| Crystal | Symmetry | Theory | Photon energy at which the direct absorption coefficient reaches 1 μm⁻¹ [eV] |
|---|---|---|---|
| RbLi2CrCl6 | R3, no. 146 | ML-r2SCAN+U+rVV10 shifted to the HSE06 gap | 4.21 |
| TeS7 | P2_12_12_1, no. 19 | ML-r2SCAN shifted to the HSE06 gap | 2.73 |
| Sn2ZrTiO8 | I-42m, no. 121 | ML-r2SCAN shifted to the HSE06 gap | 4.56 |
| C8H3Br3Bi2O2 | P-1, no. 2 | ML-r2SCAN+rVV10 shifted to the HSE06 gap | 3.22 |
| C14H20FIrN2S | P-1, no. 2 | ML-r2SCAN+rVV10 shifted to the HSE06 gap | 3.23 |
| K3SbAc2S6 | C2/m, no. 12 | ML-r2SCAN shifted to the HSE06 gap | 3.45 |
| Sr3TlZn2F13 | R-3, no. 148 | ML-r2SCAN shifted to the HSE06 gap | 5.29 |
| Ca4Ce3PuN8 | P3 | ML-r2SCAN shifted to the HSE06 gap | 1.92 |
| YTc7F12 | P42/ncm | ML-r2SCAN shifted to the HSE06 gap | 1.71 |
| TiN4O12 | C2/c, no. 15 | ML-r2SCAN shifted to the HSE06 gap | 4.48 |
| strontium dioxide (SrO2) | Immm, no. 71 | ML-r2SCAN+rVV10 shifted to the HSE06 gap | 4.82 |
| Rb2Ba2O3 | C2/m, no. 12 | ML-r2SCAN+rVV10 shifted to the HSE06 gap | 2.74 |
| K3HI2 | P4/nmm, no. 129 | ML-r2SCAN+rVV10 shifted to the HSE06 gap | 4.72 |
| cesium hexabromoselenate(IV) (Cs2SeBr6) | Fm-3m, no. 225 | ML-r2SCAN+rVV10 shifted to the HSE06 gap | 2.76 |
| C13H32Cl2P2O2 | P1, no. 1 | ML-r2SCAN+rVV10 shifted to the HSE06 gap | 6.42 |
| calcium diamide (Ca(NH2)2) | P2_1/c, no. 14 | ML-r2SCAN shifted to the HSE06 gap | 4.40 |